## Bi(0001) on NaTaO3(001) (orthorhombic perovskite structure)
ML-r²SCAN+rVV10 with HSE06 band edges results
φBn: 0.42 eV

## sodium (110) in contact with tungsten trioxide (−101)
ML-r²SCAN+rVV10 with HSE06 band edges results
φBn: -0.13 eV

## Fe(110) on Ta2O5(110) (B-type pentoxide structure)
ML-r²SCAN+rVV10 with HSE06 band edges results
φBn: 1.26 eV

## W(110) on AlF3(01−12) (rhombohedral trifluoride structure)
ML-r²SCAN+rVV10 with HSE06 band edges results
φBn: 2.74 eV

## Pd(111) on KCl(001) (rock salt structure)
ML-r²SCAN+rVV10 with HSE06 band edges results
φBn: 3.11 eV

## Pt(111) on KCl(001) (rock salt structure)
ML-r²SCAN+rVV10 with HSE06 band edges results
φBn: 3.73 eV

## CuAu(101) on LaPO4(010) (monazite structure)
ML-r²SCAN+rVV10 with HSE06 band edges results
φBn: 3.97 eV

## Sn(100) on GeO2(110) (rutile structure)
ML-r²SCAN+rVV10 with HSE06 band edges results
φBn: 0.53 eV